Ge–Ti–O glass (25 at.% Ge, 8.3 at.% Ti and 66.7 at.% O); ML-r2SCAN with HSE06's shift (remark: a learned potential made the glass; this method failed a lab check); predicted Tauc gap energy ET 4.84 eV
LaCu10Si2NiSb3 (space group R3); ML-r2SCAN; bulk resistivity at room temperature 34.2 uOhm cm
GaSiAsSe glass (atomic ratio Ga:Si:As:Se = 4:35:13:48); an ML model of a learned potential; ρ_mass 3.46 g/cm³
SiGe (Ge content 6.25%)/SiGe (Ge content 18.75%), coherently strained to (001)-oriented Si; ML-HSE06 with spin–orbit coupling (remark: this method failed a lab check); band offset CBM(Si0.8125Ge0.1875) − CBM(Si0.9375Ge0.0625) 0.04 eV
tetragonal Ti2W4Cr11Si (titanium tungsten chromium silicide) (space group I-4m2); ML-r2SCAN; modulus of rigidity 126 GPa
wurtzite-derived Mg2N3P, magnesium self-interstitial (Mg_i); an ML model of the study of a defect (r2SCAN, against HSE06's band edges) (remark: further charges may be stable); ΔHf of the defect at EF = E_VBM + Eg/2 in its most favorable growth limit 5.21 eV
orthorhombic SrZnF4 (strontium zinc fluoride) (space group Cmc21), (041) surface plane; ML-r2SCAN+rVV10; γ_surf 0.70 J m⁻²
amorphous Zr51Al31Mg18 oxide; ML-r2SCAN with HSE06's shift (remark: a learned potential made the glass; this method failed a lab check); predicted Tauc gap energy ET 5.36 eV
tetragonal YCuSc4S8 (yttrium copper scandium sulfide) (space group I-42m); ML-HSE06; clamped-ion dielectric permittivity ε(∞) 6.69
triclinic C14H13AgN5O2 (space group P-1); ML-r2SCAN+rVV10; effective hole mass 10.1 m₀
MgZr2Si2NiIr (space group P3m1); ML-r2SCAN; bare plasma frequency ωpl 2.75 eV
Nb in the Ni matrix (T = 500 K); ML-r2SCAN; free energy change per solute atom on segregation from the bulk to grain boundaries -0.62 eV
K3TaNb2(BO3)6 (space group P-1); ML-r2SCAN; modulus of rigidity 31.9 GPa
AlCuHgMo4Se10 (space group P-42m); ML-r2SCAN (remark: without LO-TO splitting); maximum zone-center phonon frequency (no LO-TO splitting) 387 cm-1
CoO(100)/Sr2Sn(101) interface; ML-r2SCAN+rVV10 with HSE06 band edges; band offset VBM(CoO) − VBM(Sr2Sn) -1.69 eV
amorphous Mg68Sc20Ti12 oxynitride with 20% N; ML-r2SCAN (remark: a learned potential made the glass); predicted gap with tail states 2.71 eV
tetragonal GaO6SbSr2 (space group I4/m), palladium incorporated on the strontium sublattice (Pd_Sr); ML-HSE06 (remark: further charges may be stable); trap level Et − Ev (1+/0) 0.92 eV
amorphous SiO2/HfO2 stack with an oxide layer whose cations are 75% tantalum and 25% molybdenum; ML-r2SCAN (remark: a learned potential made the glass; this method failed a lab check; the HfO2 is largely crystalline); shift in threshold voltage -0.286 V
triclinic ZnBaF4 (zinc barium fluoride) (space group P-1); ML-r2SCAN and r2SCAN+rVV10; εs 10.2
Fm-3m Ni(111) on R-3c AlF3(0001); ML-r2SCAN+rVV10 with HSE06 band edges (remark: this method failed a lab check); Ec − EF at the interface 3.64 eV
KLa2AsS2 (space group P-3m1); ML-r2SCAN; bulk elastic modulus 46.5 GPa
NbV deposited on amorphous Al2O3; ML-r2SCAN (remark: a learned potential made the glass; this method failed a lab check); effective work function (EWF) 3.81 eV
orthorhombic AgTiVO5 (silver titanium vanadium oxide) (space group Pmn21), (130) surface plane, from the bulk band edges; ML-HSE06; ionization potential 7.85 eV
Al3Ir deposited on amorphous Al2O3; ML-r2SCAN (remark: a learned potential made the glass); work of adhesion Wad for rigid separation 1.78 J m⁻²